Neural-network predictions.

## Gd5In11O24 (space group P1)
ML-r2SCAN meta-GGA results
maximum thickness-mode electromechanical coupling coefficient k_t²: 0.10 %

## Al3O3N (space group R-3m)
ML-r2SCAN shifted to the HSE06 gap results
RI at 589 nm: 1.80